A fitted model's guesses for possibly hypothetical materials (not first-principles results):

[ML-r2SCANh] HgZn2Te3 (Fdd2, #43): εs = 12.5
[ML-r2SCAN+U and PBEsol+U] Li3Co4O8 (R-3m, #166): εs = 13.0
[ML-PBEsol+U] YWO4 (C2/c, #15): εs = 20.2
[ML-r2SCANh] Be4Sn2O7 (P63mc): εs = 12.4
[ML-DFT (r2SCAN)] Ba2Pb3VS6 (C2/c, #15): εs = 37.4
[ML-DFT (r2SCAN)] KCu3Zr2O6 (P63/mcm): εs = 12.2
[ML-hybrid DFT (HSE06)] Hf3Ga2Ge7O23 (C2/c, #15): εs = 12.3
[ML-r2SCAN and r2SCAN+rVV10] Ag2HgGeS4 (I-42m, #121): εs = 13.1